Calculated results with some random noise added

{"formula": "alpha-alumina", "sg": "R3̄c, no. 167", "case": "magnesium–magnesium defect pair (Mg_{Al}–Mg_{Al})", "xc": "approximate HSE", "remark": "the host may rearrange around Mg_Al–Mg_Al(+2)", "Eb (positive = bound) for Mg_{Al}⁺¹ + Mg_{Al}⁺¹ -> (Mg_{Al}-Mg_{Al})⁺² [eV]": -0.2}
{"formula": "baddeleyite-type hafnium oxide", "case": "lutetium–calcium defect pair (Lu_{Hf}–Ca_{Hf})", "xc": "approximate HSE", "remark": "the host may rearrange around Ca_Hf–Lu_Hf(-1); the host may rearrange around Ca_Hf(0)", "Eb (positive = bound) for Ca_{Hf}⁰ + Lu_{Hf}⁻¹ -> (Ca_{Hf}-Lu_{Hf})⁻¹ [eV]": 0.19}
{"formula": "wurtzite gallium nitride", "case": "indium–carbon defect pair (In_{Ga}–C_{Ga})", "xc": "approximate HSE", "Eb (positive = bound) for neutral defects [eV]": 0.57}
{"formula": "zinc-blende ZnS", "sg": "F-43m", "case": "Ag on Zn's site next to interstitial H", "xc": "approximate HSE", "Eb (positive = bound) for EF at the VBM [eV]": 0.56}